These calculated values have been blurred a little, so none is exact

The C_Si-Zr_Si complex in α-quartz SiO2 was studied in approximate HSE06, where its thermodynamic 0/-1 level above the valence band equals 6.05 eV. Al on La's site next to interstitial H in hexagonal La2O3 was studied in approximate HSE06, where its +1/-1 charge-state transition energy above the VBM equals 3.46 eV.